Estimates for ideal, clean interfaces

At the ML-estimated r2SCAN+rVV10 level, WSi2(001) covered by ThGe(100) shows a W_sep of 2.32 J m-2. According to ML-estimated r2SCAN+rVV10, ZnSe(110) covered by Ti2O3(01-12) (remark: this method failed a lab check: work of separation) has a W_sep of 0.57 J m-2. According to ML-estimated r2SCAN+rVV10, SrO(100) covered by BaNb4O6(001) (remark: this method failed a lab check: work of separation) has a W_sep of 1.07 J m-2. According to ML-estimated r2SCAN+rVV10, ferroelectric orthorhombic HfO2(110) covered by HfSiS(001) (remark: this method failed a lab check: work of separation) has a W_sep of 0.54 J m-2. According to ML-estimated r2SCAN+rVV10, MgO2H2(0001) covered by SrSn2As2(0001) (remark: this method failed a lab check: work of separation) has a W_sep of 0.23 J m-2. At the ML-estimated r2SCAN+rVV10 level, TaRu(111) covered by Nb3S4(10-10) shows a W_sep of 2.52 J m-2. At the ML-estimated r2SCAN+rVV10 level, K3As(10-10) covered by Co2MnGa(110) (remark: this method failed a lab check: work of separation) shows a W_sep of 1.03 J m-2. According to ML-estimated r2SCAN+rVV10, Fe3Si(111) covered by TaRu(110) has a W_sep of 4.48 J m-2. At the ML-estimated r2SCAN+rVV10 level, HfGe2(001) covered by NbIr3(100) shows a W_sep of 4.54 J m-2. According to ML-estimated r2SCAN+rVV10, PtAl(100) covered by Co2MnGe(111) has a W_sep of 3.7 J m-2. At the ML-estimated r2SCAN+rVV10 level, ScAl3(100) covered by Co2FeAl(111) shows a W_sep of 4.06 J m-2. At the ML-estimated r2SCAN+rVV10 level, HfIr3(111) covered by SrTl(111) shows a W_sep of 2.92 J m-2. At the ML-estimated r2SCAN+rVV10 level, Sr3SiO5(110) covered by Pb(110) (remark: this method failed a lab check: work of separation) shows a W_sep of 0.75 J m-2. At the ML-estimated r2SCAN+rVV10 level, TiGa3(112) covered by LiZn(111) shows a W_sep of 1.63 J m-2. At the ML-estimated r2SCAN+rVV10 level, RbHoSe2(10-14) covered by TaB2(10-11) (remark: this method failed a lab check: work of separation) shows a W_sep of 0.85 J m-2. According to ML-estimated r2SCAN+rVV10, Nb2C(100) covered by TiSi2(111) [Fddd] has a W_sep of 3.76 J m-2.